ML estimates for real and hypothetical materials.

| formula | space group | method | luminous transmittance T_lum for a 10 nm thin film [%] |
|---|---|---|---|
| LaMgNiGe2 | P4/nmm | ML-DFT (r2SCAN) | 26.9 |